Estimated by a model fitted to DFT

compound & functional & remark & result \\
\hline
Ir(001)/CuAl2-type Ta$_2$B(101) & ML-estimated r2SCAN+rVV10 & this method has passed no lab check, and failed one on pairs that react & interface separation energy 6.2 J/m2 \\
R-3m Ba3Nb2O8(0001) on R-3m Ba3As2O8(0001) & ML-estimated r2SCAN+rVV10 & - & work of separation per unit area 1.5 J/m2 \\
I4/mmm TiAl$_3$(101)/Fddd RuAl$_2$(111) & ML-estimated r2SCAN+rVV10 & this method failed a lab check: work of separation & work of separation per unit area 3.3 J/m2 \\
R-3 Mo3Te4(10-11) on Pbcn AlTaO4(010) & ML-estimated r2SCAN+rVV10 & this method failed a lab check: work of separation & work of separation per unit area 0.5 J/m2 \\
Fd-3m ScNi2(110) on Cmc21 ZrGeTe4(010) & ML-estimated r2SCAN+rVV10 & this method failed a lab check: work of separation & work of separation per unit area 1.8 J/m2 \\
Zn(0001)/Co2Si-type Ni$_2$Si(210) & ML-estimated r2SCAN+rVV10 & this method has passed no lab check, and failed one on pairs that react & interface separation energy 2.3 J/m2 \\
P-62m TaN(10-11)/P-43m Cu$_3$NbS$_4$(110) & ML-estimated r2SCAN+rVV10 & this method failed a lab check: work of separation & work of separation per unit area 1.4 J/m2 \\
P-3m1 ZrSe2(0001) on C2/m Sc2Si2O7(010) & ML-estimated r2SCAN+rVV10 & - & work of separation per unit area 0.4 J/m2 \\
P4/mcc NbTe$_4$(100)/Cmcm CaTi$_2$O$_4$(001) & ML-estimated r2SCAN+rVV10 & - & work of separation per unit area 1.4 J/m2 \\
P4/mmm K2PdCl4(100) on P-3m1 CaMg2Bi2(0001) & ML-estimated r2SCAN+rVV10 & - & work of separation per unit area 0.5 J/m2 \\
I4$_1$/a SrZnF$_4$(001)/Cmc2$_1$ Ca$_3$Ti$_2$O$_7$(100) & ML-estimated r2SCAN+rVV10 & - & work of separation per unit area 1.4 J/m2 \\
Fm-3m Cu(100) on Pnnm FeP2(101) & ML-estimated r2SCAN+rVV10 & this method failed a lab check: work of separation & work of separation per unit area 3 J/m2 \\
R-3m Sb(0001)/Pnnm Pd$_2$B(010) & ML-estimated r2SCAN+rVV10 & - & work of separation per unit area 1.3 J/m2 \\
P-6m2 MoP(0001)/P-3m1 SrMg$_2$Sb$_2$(10-11) & ML-estimated r2SCAN+rVV10 & this method failed a lab check: work of separation & work of separation per unit area 1.9 J/m2 \\
P4/mmm FePd(101)/Fm-3m Ir(110) & ML-estimated r2SCAN+rVV10 & - & work of separation per unit area 4.5 J/m2 \\
I4/mmm HfH$_2$(112)/Fd-3m Si(111) & ML-estimated r2SCAN+rVV10 & this method failed a lab check: work of separation & work of separation per unit area 2.5 J/m2 \\
P6$_3$/mmc Pt$_2$Si$_3$(0001)/P2$_1$3 RuSi(100) & ML-estimated r2SCAN+rVV10 & this method failed a lab check: work of separation & work of separation per unit area 3.2 J/m2 \\
I4/mmm La2O2Te(101) on R-3c CaCO3(10-14) & ML-estimated r2SCAN+rVV10 & - & work of separation per unit area 0.7 J/m2 \\
Cd(0001) on W2C(101) (ζ-Fe2N structure) & ML-estimated r2SCAN+rVV10 & this method has passed no lab check, and failed one on pairs that react & interface separation energy 2.2 J/m2 \\
I4/mmm MoSi$_2$(101)/P-3m1 MgAl$_2$C$_2$(0001) & ML-estimated r2SCAN+rVV10 & this method failed a lab check: work of separation & work of separation per unit area 2 J/m2 \\
I4/mcm TiSb$_2$(101)/Fd-3m PrPt$_2$(100) & ML-estimated r2SCAN+rVV10 & - & work of separation per unit area 2.6 J/m2 \\
P4/nmm ZrSiSe(001)/Fm-3m HfN(100) & ML-estimated r2SCAN+rVV10 & - & work of separation per unit area 1.4 J/m2 \\
V(110)/zircon-type ZrSiO$_4$(100) & ML-estimated r2SCAN+rVV10 & this method failed a lab check: a work of adhesion's change between two substrates & interface separation energy 1.8 J/m2 \\
P-31c Ti$_6$O(10-10)/P6$_3$mc Ru$_7$B$_3$(10-10) & ML-estimated r2SCAN+rVV10 & - & work of separation per unit area 5.7 J/m2 \\